Surrogate-model predictions

| crystal | space group | system | functional | result |
|---|---|---|---|---|
| 4H-SiC | P63mc | Si at a C site beside Sb substituting for Si | ML-predicted HSE06 | pair binding energy for a Fermi level at the conduction band's bottom 0.16 eV |
| monoclinic HfO2 | - | P_O-Li_i complex | estimated HSE06 | complex binding energy for total charge +8 -1.01 eV |